Machine-learning estimates, not calculations

Formula  Symmetry  System  Method  Remark  Result
A-type La2O3  -  complex of fluorine in place of one oxygen atom and sulfur on the oxygen site  estimated HSE06  shallow levels aren't counted  energy of the +5/+3 transition above the valence band top 1.3 eV
3C-SiC  -  nearest-neighbor pair of a Cr atom at an interstitial site and substitutional Pt on the C sublattice  ML-predicted HSE06  shallow levels aren't counted  (0/-1) level measured from the valence band maximum 2.23 eV
α-Al2O3  -  N_i interstitial beside Na on the Al site  ML-HSE06  shallow levels aren't counted  +2/+1 thermodynamic level (from VBM) 0.57 eV
monoclinic HfO2  -  Te in place of one O atom beside La in place of one Hf atom  estimated HSE06  -  fixed-charge binding energy for La_Hf(-1) + Te_O(0) → La_Hf–Te_O(-1) 0.58 eV
zinc-blende ZnSe  -  1NN complex of Ta occupying one Zn site with Ca at a site normally held by Zn  ML-predicted HSE06  -  binding energy of the pair in charge state 0 0.1 eV
bixbyite In2O3  Ia-3  Mn_In substitution next to S on the O site  ML-predicted HSE06  shallow levels aren't counted  transition level above valence band (+4/+2) 0.7 eV
low quartz (SiO2)  -  complex of fluorine substituting for oxygen and an extra, interstitial lithium atom  ML-predicted HSE06  shallow levels aren't counted  ε(0/-2) above the valence band maximum 7.66 eV
β-Ga2O3  -  single Ga interstitial adjacent to interstitial Na  ML-estimated HSE06  -  charge-conserving binding energy for Ga_i(+1) + Na_i(+1) + 2 e⁻ → Ga_i–Na_i(0) -0.08 eV